Surrogate-model predictions

At the ML-predicted r2SCAN+rVV10 level, K₃Bi(0001) with an InSe(0001) (P6̄m2) overlayer shows a work of separation W_sep of 0.35 J m-2. According to ML-predicted r2SCAN+rVV10, Fdd2 Sr3P4(010) on P4/nmm PbBrF(001) has a work of separation W_sep of 0.42 J m-2. According to ML-predicted r2SCAN+rVV10, P213 PtAl(110) on Pnma ScAlO3(100) (remark: this method failed a lab check: work of separation) has a work of separation W_sep of 2.05 J m-2. According to ML-predicted r2SCAN+rVV10, YScO₃(100) with a Zr₂InN(0001) overlayer (remark: this method failed a lab check: work of separation) has a work of separation W_sep of 2.29 J m-2. According to ML-predicted r2SCAN+rVV10, VTc(110) with a TaMoN(001) overlayer has a work of separation W_sep of 3.11 J m-2. At the ML-predicted r2SCAN+rVV10 level, Pd(111) on ζ-Fe2N-structured W₂C(111) (remark: this method has passed no lab check, and failed one on pairs that react) shows a work of separation W_sep of 4.03 J m-2. At the ML-predicted r2SCAN+rVV10 level, Pm-3n Mo3Ge(100) on P-4m2 AlInP2(001) [zincblende (100)] (remark: this method failed a lab check: work of separation) shows a work of separation W_sep of 2.52 J m-2. According to ML-predicted r2SCAN+rVV10, Pm-3m BaSnO3(100) on R-3m NaInSe2(10-14) has a work of separation W_sep of 1.24 J m-2. At the ML-predicted r2SCAN+rVV10 level, Ga₂AsP(100) [zincblende (110)] with a TlCl(100) overlayer shows a work of separation W_sep of 0.27 J m-2. At the ML-predicted r2SCAN+rVV10 level, GeAsSe(001) with a Pt₂B(0001) overlayer (remark: this method failed a lab check: work of separation) shows a work of separation W_sep of 1.19 J m-2. According to ML-predicted r2SCAN+rVV10, Bi₄Se₃(0001) with an AuZn(100) overlayer has a work of separation W_sep of 0.87 J m-2. At the ML-predicted r2SCAN+rVV10 level, Pt(111) with a Zr₃O(0001) overlayer shows a work of separation W_sep of 5.78 J m-2. At the ML-predicted r2SCAN+rVV10 level, SrIn₂P₂(101̄0) with a ZrSi₂(021) overlayer (remark: this method failed a lab check: work of separation) shows a work of separation W_sep of 0.78 J m-2. According to ML-predicted r2SCAN+rVV10, MgH₂(110) with a Ge₂As₂Te₅(0001) overlayer has a work of separation W_sep of 0.21 J m-2. According to ML-predicted r2SCAN+rVV10, Cs₂HgO₂(001) with a PtS₂(0001) overlayer has a work of separation W_sep of 0.27 J m-2. According to ML-predicted r2SCAN+rVV10, BaSrTi₂O₆(110) [perovskite (100)] with a ZnSnP₂(100) overlayer has a work of separation W_sep of 0.55 J m-2.